Neural-network predictions for possibly hypothetical materials (not calculations).

ML-r2SCAN with HSE06 band edges gives an interstitial H atom in Y4Al2O9 [No. 14] (in the growth that favours it most) (remark: further charges may be stable) a defect formation energy E^f for a mid-gap Fermi level of 0.76 eV.
an ML model of the study of a defect (r2SCAN, against HSE06's band edges) predicts that an interstitial H atom in Sc3GaO6 [No. 206] (remark: further charges may be stable) has a ΔH_f of the defect at E_F = E_VBM + E_g/2 in its most favorable growth limit of 0.33 eV.
ML-r2SCAN with HSE06 band edges predicts that substitutional vanadium on the Al site in Al17O21N3 [No. 1] (in the growth that favours it most) (remark: further charges may be stable) has a defect formation energy E^f for a mid-gap Fermi level of 1.40 eV.
an ML model of the study of a defect (r2SCAN, against HSE06's band edges, with one trapped carrier's self-interaction removed) predicts that substitutional Mg on the Al site in InAlS3 [No. 169] (remark: further charges may be stable) has a ΔH_f of the defect at E_F = E_VBM + E_g/2 in its most favorable growth limit of 0.63 eV.